A fitted model's guesses for known or invented materials (not calculations)

non-crystalline (HfO2)0.958(Lu2O3)0.042 by ML-r2SCAN+rVV10 (remark: a learned potential made the glass) -> modulus of elasticity 149 GPa
Al4TiO8 in C2/m by ML-r2SCAN+U -> ΔH_f -3.34 eV atom⁻¹
ZnSb2O6(100) [P4_2/mnm]/LiC(112) [Immm] heterojunction by ML-r2SCAN+rVV10 with HSE06 band edges -> VBO (ZnSb2O6 − LiC) -0.72 eV
Ti7Bi4 in C2/m by ML-PBEsol -> electron-phonon resistivity at 300 K 211 μΩ-cm